Estimated by a model fitted to DFT

YCo₅(0001) (P6/mmm) on top of CuAl₂(110) (I4/mcm)
functional: ML-r2SCAN+rVV10
ideal work of separation: 4.76 J/m2

Fm-3m TaN(100) on Fd-3m ZnRh2O4(100)
functional: ML-r2SCAN+rVV10
remark: this method failed a lab check: work of separation
ideal work of separation: 3.24 J/m2